Surrogate-model predictions

Task: estimate the estimated r²SCAN+rVV10 result for a film of tetragonal YSi2 (101) on orthorhombic ScAlN2 (100) [wurtzite (11-20)] (remark: this method failed a lab check: work of separation).
Answer: work of separation 1.93 J/m²

Q: What does estimated r²SCAN+rVV10 give for a film of cubic Al (111) on trigonal Sc2C (10-10)?
A: The work of separation is 2.3 J/m².

Q: What does estimated r²SCAN+rVV10 give for a film of tetragonal YSi2 (001) on orthorhombic SrBi2Ta2O9 (100) (remark: this method failed a lab check: work of separation)?
A: The work of separation is 2.17 J/m².

Task: estimate the estimated r²SCAN+rVV10 result for a film of cubic TiTc (110) on orthorhombic ZrPtGe (001).
Answer: work of separation 4.15 J/m²